# Surrogate-model predictions for materials that may not exist (not simulated directly)

Q: What does ML-GW (G0W0 from r2SCAN) give for ordered K0.5Rb0.5NaO (No. 4)?
A: The predicted E_gap is 4.18 eV.

Task: estimate the ML-r²SCAN result for Cd1 I6 Ir1 (No. 5).
Answer: predicted E_gap 0.00 eV

Q: What does ML-r2SCAN+rVV10 with HSE06 band edges give for P213 PtAl(100) on F-43m AlSb(100), fit 2 (remark: this method failed a lab check)?
A: The electron Schottky barrier is 1.13 eV.

Q: What does an ML model of the study of a defect (r2SCAN, against HSE06's band edges) give for a H interstitial defect (H_{i}) in Ba1 Cu2 Se1 Te1 (No. 62) (remark: further charges may be stable)?
A: The ΔHf of the defect at EF = E_VBM + Eg/2 in its most favorable growth limit is 1.59 eV.